Formula, Symmetry, Case, Functional, Remark, Result
Ba1 Hg1 Se2, "Pmc21, orthorhombic", "Si substitutional on Hg, in the growth that favours it most", ML-r²SCAN+rVV10 with HSE06 band edges, further charges may be stable, formation energy with Fermi level in mid gap 0.54 eV
Al1 In1 O4, "P21/c, monoclinic", "Mg substitutional on Al, in the growth that favours it most", ML-r²SCAN with HSE06 band edges, further charges may be stable, formation energy with Fermi level in mid gap -0.08 eV
MgSe, Fm-3m, Li on Mg's site, "an ML model of the study of a defect (r²SCAN, against HSE06's band edges)", further charges may be stable, "defect's formation energy in mid-gap, under the growth that favours it -0.27 eV"
Cd2 Co1 Mn1 O10 Si2, "P-1, triclinic", "Li substitutional on Mn, in the growth that favours it most", ML-r²SCAN with HSE06 band edges, further charges may be stable, formation energy with Fermi level in mid gap 3.79 eV
niobium trisulfide (NbS3), "P21/c, monoclinic", "F substitutional on S, in the growth that favours it most", ML-r²SCAN+rVV10 with HSE06 band edges, further charges may be stable, formation energy with Fermi level in mid gap 1.02 eV
Be1 Cd3 S4, "P-43m, cubic", "Al substitutional on Be, in the growth that favours it most", ML-r²SCAN with HSE06 band edges, further charges may be stable, formation energy with Fermi level in mid gap -0.93 eV
Al1 F1 Mg1 O4 Si1, "C2/c, monoclinic", "O on the F site, in the growth that favours it most", ML-r²SCAN with HSE06 band edges, further charges may be stable, formation energy with Fermi level in mid gap -0.02 eV
lithium zinc thiophosphate (LiZnPS4), "I-4, tetragonal", "Zn on the Li site, in the growth that favours it most", ML-r²SCAN with HSE06 band edges, further charges may be stable, formation energy with Fermi level in mid gap 0.68 eV
bismuth silicon oxide (Bi12SiO20), "I23, cubic", "In substitutional on Bi, in the growth that favours it most", ML-r²SCAN with HSE06 band edges, further charges may be stable, formation energy with Fermi level in mid gap 0.97 eV
Al6 Cd4 Mo1 O16, "I-43m, cubic", "In substitutional on Cd, in the growth that favours it most", ML-r²SCAN with HSE06 band edges, further charges may be stable, formation energy with Fermi level in mid gap -0.14 eV
InGaAlSb3, Imm2, "Ge on Sb's site, in the growth that favours it most", ML-r²SCAN+rVV10 with HSE06 band edges, further charges may be stable, formation energy with Fermi level in mid gap 0.12 eV
calcium orthostannate (Ca2SnO4), "Pbam, orthorhombic", "Sb substitutional on Sn, in the growth that favours it most", ML-r²SCAN with HSE06 band edges, further charges may be stable, formation energy with Fermi level in mid gap -0.77 eV